Machine-learning estimates, not calculations

diamond cubic Si, Co_Si-Si_i pair / estimated HSE06 / charge-conserving binding energy for Co_Si(0) + Si_i(+1) → Co_Si–Si_i(+1): 2.4 eV
cubic ZnSe, Lu atom occupying a Zn site beside C in place of one Se atom / estimated HSE06 / Fermi-level-dependent binding energy at the valence band's top: 0.29 eV
SiGe, ordered as zinc blende (the real alloy is random), extra O atom between lattice sites as a nearest neighbour of substitutional Sn on the Ge site / ML-estimated HSE06 / stabilization energy of the pair in Sn_Ge(0) + O_i(0) → Sn_Ge–O_i(0): 0.02 eV
polar orthorhombic HfO2 (space group Pca21), Ca on Hf's site next to interstitial H / ML-predicted HSE06 (remark: shallow levels aren't counted) / transition level for +2/+1 relative to the VBM: 0.5 eV
wurtzite AlN (space group P63mc), first-neighbour pair formed by the V_Al defect and the Mn-on-Al substitution / ML-estimated HSE06 / binding energy of the pair in charge state -1: 0.83 eV
β-Ga2O3, B_Ga substitution paired with Li replacing a Ga atom / ML-predicted HSE06 / binding energy (positive if they attract) (B_Ga(0) + Li_Ga(-1) → B_Ga–Li_Ga(-1)): 0.51 eV
ZrO2, S_O + V_O complex [0], tetragonal / ML-predicted r2SCAN / energy barrier for diffusion (excluding formation): 3.38 eV
zinc-blende GaAs, As_Ga-Br_As pair / estimated HSE06 / complex binding energy for total charge 0: 1.15 eV
2H-WSe2, one H atom in an interstitial position with the Sr_W substitutional defect as its nearest neighbour / ML-estimated HSE06 / energy lowering upon pairing, Sr_W(0) + H_i(+1) → Sr_W–H_i(+1): 0.69 eV
α-quartz SiO2, Be on Si's site next to S on O's site / ML-predicted HSE06 (remark: shallow levels aren't counted) / +1/0 thermodynamic level (from VBM): 2.3 eV
zircon, ZrSiO4, Mg at a Si site paired with Zn on the Zr site / ML-predicted HSE06 / complex binding energy, Mg_Si(-2) + Zn_Zr(-2) → Mg_Si–Zn_Zr(-4): -1.21 eV
zinc-blende AlAs (space group F-43m), O interstitial beside a Cu_i interstitial / estimated HSE06 / energy gain upon Cu_i(+1) + O_i(0) → Cu_i–O_i(+1): 0.26 eV
zircon-type HfSiO4, complex of an Al atom occupying a Si site and a C_Hf substitution / ML-HSE06 / binding energy (positive if they attract) (Al_Si(0) + C_Hf(+1) → Al_Si–C_Hf(+1)): 1.22 eV
h-BN (space group P63/mmc), substitutional Si on the N site and the Ba_B substitutional defect on neighbouring sites / estimated HSE06 / binding energy (positive if they attract) (Ba_B(0) + Si_N(+1) → Ba_B–Si_N(+1)): 3.31 eV
α-GaN, one Na atom in place of a host Ga atom next to the N vacancy / surrogate HSE06 / binding energy when E_F lies at the valence band's top: 2.06 eV
β-Si3N4, Be interstitial beside Hf substituting for Si / ML-estimated HSE06 / association energy for Hf_Si(0) + Be_i(0) → Hf_Si–Be_i(0): 1.09 eV